{"compound": "CaIn2O4", "space_group": "Fddd", "system": "antisite indium on the calcium sublattice (InCa)", "method": "ML-DD-RSH-CAM", "remark": "further charges may be stable", "acceptor level (0/-) above Ev [eV]": 4.39}
{"compound": "amorphous La0.6Hf0.4O1.7 on Ge", "method": "ML-r2SCAN with hybrid band edges", "remark": "a learned potential made the glass; this method failed a lab check", "conduction band offset (insulator relative to the semiconductor) [eV]": 2.85}
{"compound": "Cu6TaNbSe8", "space_group": "F-43m", "system": "antisite copper on the niobium sublattice (CuNb)", "method": "ML-r2SCAN with HSE06 band edges", "remark": "further charges may be stable", "acceptor level (0/-) above Ev [eV]": 1.05}
{"compound": "WRuB4", "space_group": "P-6m2", "method": "ML-DFT-r2SCAN", "unscreened plasma frequency [eV]": 4.81}
{"compound": "Y6ReO12", "space_group": "R-3", "method": "ML-DFT-r2SCAN", "estimated energy gap [eV]": 0.45}
{"compound": "glassy Al0.85Hf0.11W0.04O1.615", "method": "ML-r2SCAN+rVV10", "remark": "a learned potential made the glass", "mass density ρm [g/cm^3]": 4.39}
{"compound": "glassy Ga20Ge29Si51", "method": "an ML model of a learned potential", "ρ_mass [g/cm^3]": 4.25}
{"compound": "Nb2Ta(114) slab", "space_group": "I4/mmm", "method": "ML-DFT-r2SCAN", "WF [eV]": 3.89}
{"compound": "Zn3Ga6Bi2Au8", "space_group": "P1", "method": "ML-r2SCAN+rVV10", "bulk modulus K [GPa]": 90}
{"compound": "K6La2Bi4Te9O3(10-17) slab", "space_group": "R3", "method": "ML-r2SCAN+rVV10", "surface energy γ [J m-2]": 0.42}
{"compound": "RuSF", "space_group": "P-1", "system": "(-111) surface", "method": "ML-DFT-r2SCAN", "WF [eV]": 5.52}
{"compound": "amorphous Sn80As14In6 oxide", "method": "ML-r2SCAN+rVV10", "remark": "a learned potential made the glass", "elastic modulus [GPa]": 116}